AlGaN2(0001) with a Pd2Si overlayer | ML-r2SCAN | γ_int: 1.75 J/m2
SiGe(110) with a Zr2Si overlayer | ML-r2SCAN | γ_int: 0.78 J/m2